Machine-learning estimates, not calculations

## m-HfO2, (B_Hf + Ti_Hf) complex
estimated HSE06 results
remark: shallow levels aren't counted
transition level (3−/4−) above Ev: 5.67 eV

## h-BN [P63/mmc], Li on B's site next to Si on B's site
estimated HSE06 results
pairing energy (isolated defects minus complex) for neutral pair from neutral constituents: 3.48 eV

## β-Ga2O3 [C2/m], Be on Ga's site next to interstitial Be
ML-predicted HSE06 results
pairing energy (isolated defects minus complex) for n-type limit, EF = Ec: 1.56 eV

## wurtzite GaN [P6_3mc, hexagonal], (Ga_N + Ge_Ga) complex
surrogate HSE06 results
remark: shallow levels aren't counted
double donor level (2+/1+) above Ev: 1.11 eV

## rutile TiO2 [P4_2/mnm, tetragonal], (Ga_Ti + Co_i) complex
ML-HSE06 results
remark: shallow levels aren't counted
acceptor ionization energy (0/1−): 3.1 eV

## 3C-SiC [F-43m], Ni on Si's site next to interstitial O
ML-predicted HSE06 results
pairing energy (isolated defects minus complex) for neutral pair from neutral constituents: 1.05 eV

## HfZrO4 [Pc, monoclinic], (Na_Zr + F_i) complex, atomically ordered alloy
surrogate HSE06 results
remark: shallow levels aren't counted
acceptor ionization energy (0/1−): 1.07 eV

## rutile SnO2 [P4_2/mnm, tetragonal], (Zr_Sn + Fe_i) complex
estimated HSE06 results
pairing energy (isolated defects minus complex) for (Zr_Sn-Fe_i)^0 from Zr_Sn^0 + Fe_i^0: 0.21 eV

## monoclinic ZrO2 [P2_1/c, monoclinic], (S_O + Zn_Zr) complex
ML-estimated HSE06 results
remark: shallow levels aren't counted
transition level (4+/2+) above Ev: 1.46 eV

## ZB GaAs, lithium interstitial defect complexed with a vanadium interstitial defect
ML-HSE06 results
pairing energy (isolated defects minus complex) for EF = Ev + Eg/2: -0.07 eV

## wurtzite AlN [P6_3mc, hexagonal], (Mo_Al + Ti_Al) complex
ML-predicted HSE06 results
pairing energy (isolated defects minus complex) for (Mo_Al-Ti_Al)^4+ from Mo_Al^3+ + Ti_Al^1+: -1.71 eV

## cubic In2O3, interstitial indium complexed with a vanadium interstitial defect
ML-predicted HSE06 results
pairing energy (isolated defects minus complex) for (In_i-vanadium_i)^4+ from In_i^3+ + vanadium_i^1+: -0.75 eV

## θ-Al2O3, (As_Al + Na_i) complex
ML-HSE06 results
remark: shallow levels aren't counted
triple donor level (3+/2+) below Ec: 4.06 eV

## HfSiO4 [I4_1/amd, tetragonal], (Mo_Hf + Si_O) complex
surrogate HSE06 results
remark: shallow levels aren't counted
double acceptor level (1−/2−) above Ev: 4.48 eV

## diamond-cubic Si, vacancy-assisted diffusion of substitutional lutetium on silicon sites, doubly negative
estimated r²SCAN results
migration barrier: 2.45 eV

## MgO [Fm-3m], Al on Mg's site next to C on Mg's site
estimated HSE06 results
pairing energy (isolated defects minus complex) for (Al_Mg-C_Mg)^1+ from Al_Mg^1+ + C_Mg^0: 0.48 eV

## cubic InP [F-43m, cubic], (Cu_In + Fe_In) complex
ML-estimated HSE06 results
remark: shallow levels aren't counted
triple acceptor level (2−/3−) above Ev: 1.29 eV

## Ge-I, (Cd_Ge + In_Ge) complex
estimated HSE06 results
pairing energy (isolated defects minus complex) for (Cd_Ge-In_Ge)^1- from Cd_Ge^2- + In_Ge^1- + 2 h⁺: 0.09 eV

## alpha-quartz SiO2, (Br_O + F_i) complex
ML-predicted HSE06 results
pairing energy (isolated defects minus complex) for neutral pair from neutral constituents: 5.91 eV

## zinc-blende GaP, (B_Ga + Sr_Ga) complex
ML-estimated HSE06 results
remark: shallow levels aren't counted
acceptor ionization energy (0/1−): 0.45 eV

## zincite (ZnO), (Ba_Zn + V_Zn) complex
estimated HSE06 results
remark: shallow levels aren't counted
double acceptor level (1−/2−) above Ev: 1.31 eV